Estimates for ideal, clean interfaces

Task: estimate the surrogate r²SCAN+rVV10 result for Hf(0001) on Ta-ended Ta2AlC(0001) (211 MAX structure) (remark: this method has passed no lab check, and failed one on pairs that react).
Answer: work of separation (WoS) 4.75 J/m²

Q: What does surrogate r²SCAN+rVV10 give for rhombohedral perovskite PrAlO3(01-12) on a cubic AlP(100) substrate?
A: The work of interfacial separation is 2.13 J/m².

Q: What does surrogate r²SCAN+rVV10 give for hexagonal PtSb(10-10) on a cubic LaMg(110) substrate?
A: The work of interfacial separation is 2.59 J/m².

Task: estimate the surrogate r²SCAN+rVV10 result for P63/mmc LiO(10-10) on Pnna GeAsSe(001).
Answer: work of interfacial separation 0.23 J/m²